Surrogate-model predictions

crystal & symmetry & system & functional & remark & result \\
\hline
β-Si3N4 & P6_3/m & As_Si-Na_Si associate & ML-predicted HSE06 & shallow levels aren't counted & (0/+) donor level below the conduction band 5.21 eV \\
rutile GeO2 & - & pair made of a beryllium atom occupying a germanium lattice site and an interstitial vanadium atom & surrogate HSE06 & - & complex binding energy (neutral pair from neutral constituents, positive if bound) 7.01 eV \\
cubic MgO & Fm-3m & Ge_i diffusion, rock-salt, charge state +4 & ML-r2SCAN & - & migration barrier 2.1 eV \\
2H-WS2 & P63/mmc & Fe on W's site next to Mg on W's site & estimated HSE06 & - & complex binding energy ((Fe_W-Mg_W)[-] formed from Fe_W[0] + Mg_W[-], positive if bound) 0.41 eV \\
alpha-quartz SiO2 & P3221 & interstitial K next to interstitial O & estimated HSE06 & shallow levels aren't counted & (+/2+) double donor level above the valence band 0 eV \\
Cu2O & Pn-3m & interstitial N next to interstitial vanadium (V, which isn't a vacancy) & estimated HSE06 & shallow levels aren't counted & (0/+) donor level above the valence band 1.36 eV \\
C & Fd-3m & interstitial H next to interstitial Li & estimated HSE06 & - & complex binding energy (p-type limit, E_F = E_v, positive if bound) -0.36 eV \\
cubic SiC & F-43m & diffusion of carbon-site oxygen via carbon vacancies, 3C, charge state 0 & ML-estimated r2SCAN & - & migration barrier 3.95 eV \\
cubic Si & Fd-3m & diffusion of silicon-site indium via silicon vacancies, diamond-cubic, charge state -2 & surrogate HSE06 & - & migration barrier 2.08 eV \\
monoclinic HfO2 & P2_1/c & Mg_Hf-Te_O associate & ML-estimated HSE06 & - & complex binding energy ((Mg_Hf-Te_O)[6+] formed from Mg_Hf[0] + Te_O[6+], positive if bound) 3.78 eV \\
zinc blende CdTe & F-43m & Ta_Cd-Zr_Cd associate & estimated HSE06 & shallow levels aren't counted & (+/3+) transition level above the valence band 1.14 eV \\
theta-Al2O3 & - & Ba_Al-Be_Al associate & ML-predicted HSE06 & shallow levels aren't counted & (0/+) donor level above the valence band 0.77 eV \\